Estimated by a model fitted to DFT

{"formula": "BeO", "case": "+1 state of Pd on interstitial sites, wurtzite", "xc": "estimated r2SCAN", "migration energy [eV]": 1.05}